Predictions of a model fitted to DFT for known or invented materials.

Q: What does ML-r²SCAN give for AuInPt4 [P21/m]?
A: The lowest Drude plasma frequency is 4.3 eV.

Q: What does ML-r²SCAN give for Cu2Ga3RhY3 [P-62m]?
A: The lowest Drude plasma frequency is 3.2 eV.

Task: estimate the ML-r²SCAN result for C2HfZr3 [P4/nmm].
Answer: lowest Drude plasma frequency 2.6 eV

Task: estimate the ML-r²SCAN result for Ag2Ni10Os2Pt8Y5 [Cm].
Answer: lowest Drude plasma frequency 2.0 eV

Task: estimate the ML-r²SCAN result for Nd3Pt7Sb4 [I4/mcm].
Answer: lowest Drude plasma frequency 2.2 eV

Task: estimate the ML-r²SCAN result for Ag2Ga4LaRu [R-3m].
Answer: lowest Drude plasma frequency 2.2 eV

Task: estimate the ML-r²SCAN result for Ga18IrMg6Pt2 [Pmma].
Answer: lowest Drude plasma frequency 3.0 eV

Task: estimate the ML-r²SCAN result for Ag29Al21Ca18Cr7 [C2/m].
Answer: lowest Drude plasma frequency 1.8 eV

Task: estimate the ML-r²SCAN result for B72Mg35Th [Amm2].
Answer: lowest Drude plasma frequency 2.0 eV

Q: What does ML-r²SCAN give for P2PtSr8 [C2/m]?
A: The lowest Drude plasma frequency is 1.2 eV.

Task: estimate the ML-r²SCAN result for ScNb2Si6 [C222].
Answer: lowest Drude plasma frequency 3.1 eV

Task: estimate the ML-r²SCAN result for RhNb6Mo2 [C2/m].
Answer: lowest Drude plasma frequency 4.4 eV